Rough figures, taken from calculations and perturbed at random

- 4H-SiC [P63mc], Ti on Si's site next to interstitial N: approximate HSE (remark: Ti_Si–N_i can rearrange into a lower defect; N_i can rearrange into a lower defect) complex binding energy for EF at the CBM (positive if bound) 1.46 eV
- β-silicon nitride, magnesium–titanium complex (MgSi–TiSi): approximate HSE E(-/2-) - E_VBM 1.5 eV
- monoclinic ZrO2 [P21/c], Hf on Zr's site next to interstitial O: approximate HSE complex binding energy for Hf_Zr^× + O_i^•• → (Hf_Zr–O_i)^•• (positive if bound) 0.03 eV
- diamond cubic silicon, gold–antimony complex (AuSi–SbSi): approximate HSE (remark: at or just beyond a band edge in HSE06) E_CBM - E(-/2-) 0.44 eV
- TiO2 [P42/mnm], Na migration by the interstitial mechanism, rutile, charge +1: approximate r²SCAN migration barrier along [0 0 1] 0.02 eV
- ZnO [P63mc], In migration by the interstitial mechanism, wurtzite, charge +3: approximate r²SCAN (remark: r2SCAN's barrier changed by +0.34 eV from the smaller supercell to the larger, so it may not be converged in the cell's size) migration energy barrier Em parallel to the (0 0 1) plane 1.2 eV
- quartz-type germanium oxide, hafnium–hydrogen complex (Hf_Ge–H_i): approximate HSE (remark: the host may rearrange around Hf_Ge–H_i(-1); the host may rearrange around H_i(-1)) complex binding energy for EF at the CBM (positive if bound) 0.71 eV
- zinc blende indium(III) phosphide [#216], carbon–cadmium complex (CP–CdIn): approximate HSE (remark: C_P–Cd_In can rearrange into a lower defect) complex binding energy for EF at the CBM (positive if bound) -0.81 eV
- hafnium dioxide (HfO2) [#29], silicon–titanium complex (SiHf–TiHf): approximate HSE E(0/-) - E_VBM 4.18 eV
- 2H-molybdenum(IV) sulfide [#194], selenium–vacancy complex (SeS–VMo): approximate HSE complex binding energy for Se_S^× + V_Mo′′ → (Se_S–V_Mo)′′ (positive if bound) 0.05 eV
- β-gallia [#12], titanium hopping between interstitial positions, q=+2: approximate r²SCAN (remark: In r2SCAN a form with the displaced host atom further from the guest, or the host further rearranged, lies up to 0.2 eV below the lowest compact form; In r2SCAN, at the highest saddle, a mostly filled level lies 0.21 eV above the host's conduction edge, so with that method's gap the defect may not hold this charge there; The program warned of excitonic_instability at the lowest form or on the highest hop, so an electronic state may not be the lowest; At the highest saddle the closed shell isn't the lowest electronic state) migration barrier along [0 0 1] 0.75 eV
- alpha-aluminium oxide, magnesium–hydrogen complex (Mg_Al–H_i): approximate HSE complex binding energy for Mg_Al′ + H_i′ → (Mg_Al–H_i)′′ (positive if bound) -0.17 eV
- bixbyite scandium(III) oxide [#206], chlorine hopping between interstitial positions, q=-1: approximate HSE (remark: In r2SCAN a form with the displaced host atom further from the guest, or the host further rearranged, lies up to 0.6 eV below the lowest compact form) energy barrier for three-dimensional migration 1.5 eV
- wurtzite gallium(III) nitride, lithium–lithium complex (LiGa–LiGa): approximate HSE (remark: the host may rearrange around Li_Ga–Li_Ga(-1)) complex binding energy for Li_Ga′ + Li_Ga^× → (Li_Ga–Li_Ga)′ (positive if bound) 0.84 eV
- germanium-I, gallium–indium complex (GaGe–InGe): approximate HSE complex binding energy for Ga_Ge′ + In_Ge′ + h⁺ → (Ga_Ge–In_Ge)′ (positive if bound) 0.06 eV
- CaF2 [Fm-3m], O on F's site next to interstitial F: approximate HSE (remark: the host may rearrange around O_F(+1)) complex binding energy for O_F^• + F_i′ → (O_F–F_i)^× (positive if bound) 2 eV
- zirconium orthosilicate (ZrSiO4) [#141], fluorine–fluorine complex (FO–FO): approximate HSE (remark: F_O–F_O(0) has rearranged away from the named sites; the host may rearrange around F_O–F_O(0); the host may rearrange around F_O(-1)) complex binding energy for F_O′ + F_O^• → (F_O–F_O)^× (positive if bound) 1.1 eV
- A-lanthanum(III) oxide, germanium–germanium complex (GeLa–GeLa): approximate HSE (remark: some electrons of Ge_La–Ge_La(-4) may be the host's own; Ge_La–Ge_La(-4) may not be converged; the host may rearrange around Ge_La–Ge_La(-4)) E(2-/4-) - E_VBM 4.94 eV
- HZO (HfZrO4) [#7], gallium–yttrium complex (GaHf–YHf), an ordered alloy: approximate HSE complex binding energy for Ga_Hf^× + Y_Hf′ → (Ga_Hf–Y_Hf)′ (positive if bound) -0.23 eV
- zinc blende boron nitride [#216], boron-vacancy-assisted migration of boron-site silicon, q=-2: approximate r²SCAN energy barrier for three-dimensional migration 4.1 eV
- bixbyite yttrium(III) oxide [#206], vanadium hopping between interstitial positions, q=+2, unpaired electrons: 3: approximate HSE energy barrier for three-dimensional migration 1.76 eV
- In2O3 [Ia-3], B migration by the interstitial mechanism, bixbyite, charge +3: approximate r²SCAN energy barrier for three-dimensional migration 1.61 eV
- IGZO (InGaZnO4) [#10], lithium–tin complex (LiZn–SnIn), an ordered alloy: approximate HSE complex binding energy for Li_Zn′ + Sn_In^• → (Li_Zn–Sn_In)^× (positive if bound) 0.82 eV
- α-quartz silicon dioxide, carbon–vacancy complex (CSi–VSi): approximate HSE (remark: C_Si–v_Si(-3) may not be converged; C_Si–v_Si(-4) may not be converged; C_Si–v_Si can rearrange into a lower defect) E(3-/4-) - E_VBM 5.7 eV
- 2H-aluminum nitride, magnesium–zinc complex (MgAl–ZnAl): approximate HSE complex binding energy for Mg_Al′ + Zn_Al′ → (Mg_Al–Zn_Al)′′ (positive if bound) -0.61 eV
- diamond (carbon), aluminum–boron complex (AlC–BC): approximate HSE E(-/2-) - E_VBM 4.19 eV
- rhombohedral yttrium oxyfluoride [#166], zinc hopping between interstitial positions, q=+2: approximate HSE migration energy barrier Em parallel to the (0 0 1) plane 2.74 eV
- disilicon dinitride oxide (Si2N2O) [#36], carbon–hydrogen complex (C_N–H_i): approximate HSE (remark: C_N–H_i(-2) is lower with its parts further apart) E(0/2-) - E_VBM 5.94 eV
- ZnTe [F-43m], Zr migration by the interstitial mechanism, zinc-blende, charge +1, unpaired electrons: 3: approximate r²SCAN (remark: The search reached its limit of time before it had tried every likely hop, so a lower path is likelier than usual; If the spin changes on the way, to 1 unpaired electrons, the barrier in r2SCAN could be as low as 1.38 eV) energy barrier for three-dimensional migration 2.11 eV